At the ML-r2SCAN level, YNi2CP (space group Cmcm, orthorhombic) shows a Poisson's ratio (μ) of 0.29.
According to ML-r2SCAN, GeFe2Y3 (space group P4/mmm, tetragonal) has a Poisson's ratio (μ) of 0.28.